## OsZr/a-Al<sub>2</sub>O<sub>3</sub> gate stack, with 4.5 interfacial O atoms per nm²
ML-r2SCAN results
remark: a learned potential made the glass; this method failed a lab check
gate electrode EWF: 3.85 eV

## Cr<sub>3</sub>Hf/a-SiO<sub>2</sub> gate stack
ML-r2SCAN results
remark: a learned potential made the glass; this method failed a lab check
gate electrode EWF: 3.79 eV

## crystalline Ta3HfN4 on amorphous Al2O3 with 7 O/nm² between them
ML-r2SCAN results
remark: a learned potential made the glass; this method failed a lab check
gate electrode EWF: 5.17 eV

## crystalline TiBeN<sub>2</sub>/a-HfO<sub>2</sub> gate stack, with 2 interfacial O atoms per nm²
ML-r2SCAN results
remark: a learned potential made the glass; this method failed a lab check
gate electrode EWF: 4.21 eV

## largely disordered Nb3Be on amorphous Al2O3 with 4.5 O/nm² between them
ML-r2SCAN results
remark: a learned potential made the glass; this method failed a lab check
gate electrode EWF: 4.02 eV

## crystalline RuMo on amorphous ZrO2
ML-r2SCAN results
remark: a learned potential made the glass; this method failed a lab check
gate electrode EWF: 4.12 eV

## crystalline W<sub>3</sub>YC<sub>4</sub>/a-HfO<sub>2</sub> gate stack
ML-r2SCAN results
remark: a learned potential made the glass; this method failed a lab check
gate electrode EWF: 3.92 eV

## crystalline NiTaN<sub>2</sub>/a-HfO<sub>2</sub> gate stack
ML-r2SCAN results
remark: a learned potential made the glass; this method failed a lab check
gate electrode EWF: 4.09 eV

## W3Lu on amorphous Al2O3 with 2 O/nm² between them
ML-r2SCAN results
remark: a learned potential made the glass; this method failed a lab check
gate electrode EWF: 3.66 eV

## largely disordered Pb3Ni on amorphous ZrO2
ML-r2SCAN results
remark: a learned potential made the glass; this method failed a lab check
gate electrode EWF: 4.09 eV

## RhPt/a-Al<sub>2</sub>O<sub>3</sub> gate stack, with 4.5 interfacial O atoms per nm²
ML-r2SCAN results
remark: a learned potential made the glass; this method failed a lab check
gate electrode EWF: 6.08 eV

## Cr<sub>3</sub>Ag/a-HfO<sub>2</sub> gate stack
ML-r2SCAN results
remark: a learned potential made the glass; this method failed a lab check
gate electrode EWF: 3.85 eV

## PdTa on amorphous HfO2
ML-r2SCAN results
remark: a learned potential made the glass; this method failed a lab check
gate electrode EWF: 4.02 eV

## LaNb/a-ZrO<sub>2</sub> gate stack
ML-r2SCAN results
remark: a learned potential made the glass; this method failed a lab check
gate electrode EWF: 3.57 eV

## crystalline TiZrC<sub>2</sub>/a-HfO<sub>2</sub> gate stack
ML-r2SCAN results
remark: a learned potential made the glass; this method failed a lab check
gate electrode EWF: 4.69 eV

## crystalline Zr<sub>3</sub>WN<sub>4</sub>/a-Al<sub>2</sub>O<sub>3</sub> gate stack
ML-r2SCAN results
remark: a learned potential made the glass; this method failed a lab check
gate electrode EWF: 4.51 eV